# Predictions of a model fitted to DFT for possibly hypothetical materials (not first-principles results)

According to ML-r2SCAN+rVV10, Ba$_2$CaSb$_2$ (P-3m1, No. 164) (at a temperature of 300 K) has a heat capacity weighted anharmonic linewidth percent of frequency of 3.71.

At the ML-r2SCAN level, LaCu2Zn8 (P3m1) shows a density of 7.54 g/cm³.

According to ML-r2SCAN+rVV10 with HSE06 band edges, a substitutional Mg impurity at the Li site (MgLi) in Li7USe6 (R3) (at the chemical potential limit most favorable to the defect) (remark: further charges may be stable) has a formation energy with Fermi level at valence band top (charge 0) of 0.72 eV.

According to ML-r2SCAN, Y6IrGa5 (Cmmm) has an interband ε2 (1.5 eV) of 31.8.

At the ML-r2SCAN level, Sc$_5$Ge$_3$O (P-4m2, No. 115) shows a reflectance (650 nm) of 45.0 %.

At the ML-r2SCAN level, Mn$_2$Be$_3$B$_2$ (Cmmm, No. 65) shows a resistivity times mean free path along best axis of 12.8 ×10⁻¹⁶ Ω m².

At the ML-r2SCAN+rVV10 and r2SCAN level, KGeP (P6$_3$mc, No. 186) shows a largest harvesting figure of 0.38 GPa.

According to ML-r2SCAN+U, Sr$_4$Sn$_3$WO$_{12}$ (P4/mmm, No. 123) has an electron mass (along c) of 1.32 m_e.

According to ML-r2SCAN+rVV10, CeMg$_2$Cl$_8$ (C2/m, No. 12) has a distance to the next valence band of its spin of 0.059 eV.

At the ML-r2SCAN+rVV10 with HSE06 band edges level, tetragonal HfO$_2$(001) on Ag$_2$ZnSnS$_4$(001) shows a conduction offset (film less substrate) of 1.36 eV.

According to ML-r2SCAN, Sc$_3$AuO (I4/mcm, No. 140) has a reflectance (450 nm) of 42.2 %.

At the ML-r2SCAN+rVV10 level, ZrGeTeS$_3$ (Cmc2$_1$, No. 36) (at a temperature of 300 K) shows a median lifetime (heat carriers) of 22.6 ps.

At the ML-r2SCAN level, Ca2TaIr2 (Immm) shows a mean sound speed of 2.28 km/s.

At the ML-r2SCAN level, SrCu$_8$P$_4$ (I4/m, No. 87) shows a widest phonon gap of 45 cm-1.

At the ML-r2SCAN+rVV10 level, Fm-3m TiC(100) on Fd-3m ZrMo2(110) shows a contact potential of 0.62 eV.

At the ML-HSE06 level, CuAlCr$_4$Te$_8$ (F-43m, No. 216) shows a predicted band gap with spin-orbit coupling of 0.36 eV.

At the ML-r2SCAN+U level, Fe3Al(PO4)4 (P1) shows a lead of parallel spins over the best other order of -9 meV per magnetic atom.

At the ML-r2SCAN level, LiEu$_5$SiO$_8$ (P-3m1, No. 164) shows an interband ε2 (1.25 eV) of 2.35.

At the ML-r2SCAN+rVV10 level, La$_3$BiAlN (P2$_1$/m, No. 11) shows a reflectance (450 nm) of 39.0 %.

According to ML-HSE06+SOC, the InAsP (P content 12.5%)/InAlSb (In content 12.5%) heterojunction, coherently strained to (001)-oriented GaSb has a predicted first layer's gap of 0.341 eV.

At the ML-r2SCAN level, ScAg$_{11}$Pt (C2/m, No. 12) shows a mean interband ε2 from 800 to 2500 nm of 46.5.

According to ML-r2SCAN+U, Ti3VCu2O8 (Pm) has an absorption of a small sphere in water (700 to 1350 nm) of 4.19 μm²/μm³.

According to ML-r2SCAN, Au$_4$Zn$_2$Ga (Cmcm, No. 63) has a sunlight absorbed by an opaque piece of 22.3 %.

At the ML-r2SCAN level, La$_9$Ga$_5$O$_{21}$ (R3, No. 146) shows a volume of 14.7 Å³/atom.